Na4Au2BiSn (space group Amm2) was studied in ML-HSE06, where its predicted minimum vertical gap between the valence and conduction bands equals 0.6 eV.

Ga4SSe5 (space group P21/c) was studied in ML-HSE06, where its predicted minimum vertical gap between the valence and conduction bands equals 2.3 eV.

BaK$_{2}$OsO$_{4}$ (space group I$\bar{4}$m2) was studied in ML-HSE06, where its predicted minimum vertical gap between the valence and conduction bands equals 2.1 eV.

KBeN (space group P6$_{3}$/mmc) was studied in ML-HSE06, where its predicted minimum vertical gap between the valence and conduction bands equals 2.6 eV.

BaSrTc$_{2}$O$_{6}$ (space group P4/mmm) was studied in ML-HSE06, where its predicted minimum vertical gap between the valence and conduction bands equals 2.8 eV.

Within ML-r2SCAN+rVV10, N$_{9}$H$_{6}$OMg (space group Pc) is found to have a predicted minimum vertical gap between the valence and conduction bands of 1.7 eV.

Within ML-r2SCAN, strontium metaniobate (SrNb$_{2}$O$_{6}$) (space group Pbam) is found to have a predicted minimum vertical gap between the valence and conduction bands of 3.5 eV.

Na$_{3}$Be$_{3}$As$_{2}$P (space group P4/nmm) was studied in ML-HSE06, where its predicted minimum vertical gap between the valence and conduction bands equals 1.8 eV.

Rb$_{3}$CdNi$_{2}$Cl$_{9}$ (space group P$\bar{3}$m1) was studied in ML-r2SCAN+U+rVV10, where its predicted minimum vertical gap between the valence and conduction bands equals 3.1 eV.

Within ML-HSE06, K$_{2}$CdSnTeSeS$_{2}$ (space group Cm) is found to have a predicted minimum vertical gap between the valence and conduction bands of 2.5 eV.

Within ML-r2SCAN, NaCs5O3 (space group P4/nmm) is found to have a predicted minimum vertical gap between the valence and conduction bands of 1.5 eV.

Sr$_{2}$Sb$_{2}$TeAs$_{2}$Se$_{3}$ (space group Cc) was studied in ML-GW (G0W0 from r2SCAN), where its predicted minimum vertical gap between the valence and conduction bands equals 1.2 eV.

Within ML-r2SCAN, BaSr$_{3}$Ca$_{2}$C$_{6}$O$_{18}$ (space group Pm) is found to have a predicted minimum vertical gap between the valence and conduction bands of 5.6 eV.

Within ML-r2SCAN, Cs$_{2}$RuO$_{8}$ (space group Cm) is found to have a predicted minimum vertical gap between the valence and conduction bands of 1.0 eV.

HfMg$_{4}$ZrO$_{8}$ (space group P4/m) was studied in ML-GW (G0W0 from r2SCAN), where its predicted minimum vertical gap between the valence and conduction bands equals 6.7 eV.

BaAgBSe$_{3}$ (space group P3) was studied in ML-HSE06, where its predicted minimum vertical gap between the valence and conduction bands equals 2.5 eV.

Within ML-HSE06, Fr$_{2}$Rb$_{2}$OI$_{2}$ (space group I4/mmm) is found to have a predicted minimum vertical gap between the valence and conduction bands of 2.2 eV.

NaSr$_{2}$NpO$_{6}$ (space group P2$_{1}$/c) was studied in ML-HSE06, where its predicted minimum vertical gap between the valence and conduction bands equals 3.2 eV.

N$_{3}$H$_{13}$W$_{2}$O$_{8}$ (space group C2/c) was studied in ML-r2SCAN+rVV10, where its predicted minimum vertical gap between the valence and conduction bands equals 4.6 eV.

La$_{2}$MoW$_{2}$O$_{12}$ (space group P$\bar{3}$) was studied in ML-r2SCAN, where its predicted minimum vertical gap between the valence and conduction bands equals 3.7 eV.

Within ML-r2SCAN+U, GeCrVO$_{6}$ (space group P4$_{2}$nm) is found to have a predicted minimum vertical gap between the valence and conduction bands of 0.9 eV.

Within ML-r2SCAN+U+rVV10, CrSn$_{2}$F$_{6}$ (space group P$\bar{1}$) is found to have a predicted minimum vertical gap between the valence and conduction bands of 2.4 eV.

Li$_{3}$BiS$_{3}$ (space group R$\bar{3}$) was studied in ML-r2SCAN, where its predicted minimum vertical gap between the valence and conduction bands equals 2.6 eV.

FrCaBr$_{3}$ (space group Cmcm) was studied in ML-HSE06, where its predicted minimum vertical gap between the valence and conduction bands equals 5.6 eV.

Within ML-HSE06, Al2SnVS6 (space group R3) is found to have a predicted minimum vertical gap between the valence and conduction bands of 1.5 eV.

Cd$_{2}$Ga$_{2}$Te$_{5}$ (space group C2) was studied in ML-r2SCAN+rVV10, where its predicted minimum vertical gap between the valence and conduction bands equals 1.3 eV.

Na$_{2}$CdS$_{2}$ (space group P$\bar{4}$2$_{1}$m) was studied in ML-HSE06, where its predicted minimum vertical gap between the valence and conduction bands equals 2.6 eV.

Within ML-HSE06, C$_{10}$H$_{10}$N$_{2}$O$_{4}$ (space group P2$_{1}$/c) is found to have a predicted minimum vertical gap between the valence and conduction bands of 3.8 eV.

Within ML-HSE06, KMnSeF7 (space group Cmcm) is found to have a predicted minimum vertical gap between the valence and conduction bands of 4.9 eV.

Within ML-HSE06, Mg5MnTeSe5 (space group P-1) is found to have a predicted minimum vertical gap between the valence and conduction bands of 2.7 eV.

manganese pyrovanadate (Mn$_{2}$V$_{2}$O$_{7}$) (space group C2/m) was studied in ML-r2SCAN+U, where its predicted minimum vertical gap between the valence and conduction bands equals 1.3 eV.

Li2GaIn3O4N2 (space group Pmc21) was studied in ML-r2SCAN+rVV10, where its predicted minimum vertical gap between the valence and conduction bands equals 1.2 eV.